Machine-learning estimates, not calculations

[ML-estimated r2SCAN] Mo, In(Mo) diffusing via V(Mo), bcc: migration barrier = 1.7 eV
[ML-r2SCAN] Sc2O3 in Ia-3, As atom at an interstitial site with charge +5, bixbyite: migration energy = 2.22 eV
[ML-estimated HSE06] Hf0.5Zr0.5O2 in hafnia's polar orthorhombic form, with Hf and Zr in alternate (001) planes, Fe_Hf-In_Zr pair: binding energy (positive if they attract) (Fermi level at the conduction band's bottom) = -0.34 eV
[ML-predicted r2SCAN] CdTe in F-43m, +2 state of Ta interstitial, zinc-blende: migration barrier = 1.2 eV
[ML-predicted HSE06] zinc-blende GaP in F-43m, interstitial Ni in the first coordination shell of substitutional Mg on the Ga site: binding energy (positive if they attract) (between neutral defects) = 1.21 eV
[ML-estimated HSE] h-boron nitride, defect pair of a N-site vacancy and vanadium in an interstitial position: pairing energy (positive if bound) for V_N• + vanadium_i•• -> (V_N–vanadium_i)••• = -0.97 eV
[ML-HSE06] polar orthorhombic HfO2, B_Hf-O_i pair: binding energy (positive if they attract) (Fermi level at the host's own trapped hole's level) = 1.06 eV
[ML-predicted HSE06] YOF, 0 state of diffusing Hf interstitials, rhombohedral: migration enthalpy = 1.68 eV
[surrogate HSE06] monoclinic Ga2O3, V_Ga-V_Ga pair: binding energy of the neutral pair = 1.65 eV
[surrogate HSE06] zinc-blende ZnSe, Zr_int carrying total charge 0: activation energy for migration = 1.29 eV
[estimated HSE06] alpha-Al2O3, Cu substituting for Al next to Mo in place of one Al atom: energy gain upon Cu_Al(-2) + Mo_Al(-1) → Cu_Al–Mo_Al(-3) = -0.48 eV
[ML-HSE06] wurtzite GaN in P63mc, complex of a single B atom replacing Ga and one Na atom in place of a host Ga atom at nearest-neighbour separation: energy lowering upon pairing, B_Ga(0) + Na_Ga(+1) → B_Ga–Na_Ga(+1) = 1.02 eV
[ML-estimated HSE06] rutile SnO2, Ge_Sn-P_O complex: binding energy (positive if they attract) (Ge_Sn(0) + P_O(-1) → Ge_Sn–P_O(-1)) = 0.49 eV
[ML-predicted r2SCAN] GaSb, S on interstitial sites, q = 0, zinc-blende: migration barrier = 0.85 eV
[estimated HSE06] monoclinic ZrO2, Al_Zr-Zn_Zr pair (remark: shallow levels aren't counted): transition level below conduction band (0/-1) = 4.17 eV
[surrogate HSE06] Si2N2O in Cmc21, nearest-neighbour pair of Sn substituting for Si and a single C interstitial: binding energy associated with Sn_Si(0) + C_i(+2) → Sn_Si–C_i(+2) = 0.41 eV
[surrogate HSE06] rock-salt MgO, complex of zinc substituting for magnesium and a missing magnesium atom (remark: shallow levels aren't counted): +1/0 charge-state transition energy above the VBM = 0.4 eV
[estimated HSE06] diamond-cubic Ge in Fd-3m, one Cr atom in an interstitial position next to the C-on-Ge substitution (remark: shallow levels aren't counted): transition level for +1/0 relative to the VBM = 0.49 eV
[estimated HSE06] wurtzite ZnO, Sn substituting for Zn next to Ga substituting for Zn (remark: shallow levels aren't counted): thermodynamic +2/+1 level above the valence band = 2.09 eV
[ML-HSE06] bixbyite In2O3, Mg at a site normally held by In adjacent to one Y atom in place of a host In atom: binding energy at E_F = the host's own trapped hole's level = 0.21 eV
[ML-HSE06] tetragonal SrTiO3 in I4/mcm, Be replacing a Sr atom next to Ga replacing a Sr atom: binding energy, neutral complex from neutral partners = 0.12 eV
[ML-predicted HSE06] zinc-blende SiGe, gold in place of one silicon atom next to interstitial oxygen, an ordered alloy (remark: shallow levels aren't counted): ε(-1/-2) − E_V = 0.99 eV
[estimated HSE06] diamond (C), substitutional Cl on the C site immediately neighbouring the Li interstitial: charge-conserving binding energy for Cl_C(0) + Li_i(+1) → Cl_C–Li_i(+1) = 2.1 eV
[surrogate r2SCAN] zinc-blende AlAs, Ca_Al + V_Al complex carrying total charge -4: activation energy for migration = 2.14 eV